Surrogate-model predictions

compound; case; method; binding energy (attraction positive) for P_O(-1) + Y_Hf(-1) → P_O–Y_Hf(-2) [eV]
m-HfO2; Y at a site normally held by Hf in the first coordination shell of P occupying one O site; ML-estimated HSE06; -0.25